Estimated by a model fitted to DFT

Formula; Functional; Remark; Interfacial work of separation [J/m²]
Pd(111) (Fm-3m) grown on MgB9N(0001) (R-3m); surrogate r²SCAN+rVV10; this method failed a lab check: work of separation; 4.36
P4/nmm TaMoN(001) on P-62m Pt2Ge(10-11); surrogate r²SCAN+rVV10; -; 2.1